* AgSb₃S₅ (space group C2/m), (20-1) slab: ML-r²SCAN surface energy γ 0.18 J m⁻²